ML-r²SCAN+U shifted to the HSE06 gap predicts that ScZnF6 [P-1] has a birefringence at a wavelength of 589 nm of 1.18.
ML-r²SCAN shifted to the HSE06 gap gives GeTiSi2O7 [C2] a birefringence at a wavelength of 589 nm of 0.145.
ML-r²SCAN+rVV10 shifted to the HSE06 gap predicts that Ag2SnSSe2 [Cmc21] has a birefringence at a wavelength of 589 nm of 0.33.
ML-r²SCAN shifted to the HSE06 gap predicts that ZrSi3PtO10 [P21/c] has a birefringence at a wavelength of 589 nm of 0.070.